# Machine-learning estimates for real and hypothetical materials

ML-r2SCAN+U+rVV10 run on TiNbIn4Cl10 (R3) finished: electron effective mass m* = 9.3 m_0
ML-r2SCAN+rVV10 run on C2/m NbSb2(001) on R-3m Sb2Te3(0001) (remark: this method failed a lab check) finished: work of separation = 1.33 J/m^2
ML-r2SCAN run on La4Zn3 (R-3m) finished: electrical resistivity at 300 K = 116 μΩ cm
ML-r2SCAN run on Ga contact on H-terminated diamond(110) finished: γ_int = -0.24 J/m^2